Neural-network predictions for known or invented materials

We ran ML-r2SCAN+rVV10 with HSE06 band edges on Na(110)/rock salt-type BaO(110) and found that its electron barrier height is 0.16 eV.
We ran ML-r2SCAN+rVV10 on LiSc3S4 in R-3m and found that its ω_p is 3.53 eV.
We ran ML-r2SCAN on MgTa2N4 in Fd-3m and found that its effective mass of electrons is 0.33 m_e.
When amorphous Al80B11Si9 oxide is calculated with ML-r2SCAN with HSE06's shift (remark: a learned potential made the glass; this method failed a lab check), the estimated band gap energy by the Tauc method is 5.88 eV.
When Sc2MnGaC in P4/mmm is calculated with ML-r2SCAN, the estimated energy band gap is 0.00 eV.
We ran ML-r2SCAN+rVV10 with HSE06 band edges on Re(0001)/A-type sesquioxide-type La2O3(0001) and found that its electron barrier height is 1.87 eV.
When titanium yttrium tungsten oxynitride glass (Y/(Ti+Y+W) = 0.3, W/(Ti+Y+W) = 0.14, N/(N+O) = 0.55) is calculated with ML-r2SCAN with HSE06's shift (remark: a learned potential made the glass; this method failed a lab check), the estimated band gap energy by the Tauc method is 2.98 eV.
We ran ML-r2SCAN+rVV10 on ML GaSe on a NiAl(110) electrode and found that its unrelaxed interfacial cleavage energy is 0.32 J/m2.
When Na4UTa6Ti15O48 in C2/c is calculated with ML-r2SCAN+U, the effective mass of electrons is 6.8 m_e.
When PdTe/3C-SiC(100) is calculated with ML-r2SCAN with HSE06 band edges (remark: this method failed a lab check), the electron barrier height is 0.50 eV.
When amorphous Si67Al26Y7 oxynitride with 65% N is calculated with ML-r2SCAN+rVV10 (remark: a learned potential made the glass), the elastic modulus is 189 GPa.
We ran ML-r2SCAN+rVV10 on a learned potential's paths on strontium interstitial migration in Sr5S2O3 in R-3c (ion charge: 2, path: the easiest) and found that its diffusion energy barrier is 0.78 eV.
When BaNa3Hf4Mn6S3N9 in C2 is calculated with ML-r2SCAN, the shear modulus is 51 GPa.
We ran ML-r2SCAN on Sr2MgZn3In4 in P-4m2 and found that its compression modulus is 47.5 GPa.
When CuAu(101)/rock salt-type VN(001) is calculated with ML-r2SCAN+rVV10 (remark: this method failed a lab check), the separation work is 1.63 J/m2.
We ran ML-r2SCANh on Bi2TeO6 in P321 and found that its ε_inf is 4.75.